Estimates, from a fitted model

As for Mg2Si0.49Sn0.485Ga0.015Bi0.01, its ML-estimated longitudinal sound speed is 6.2 km/s.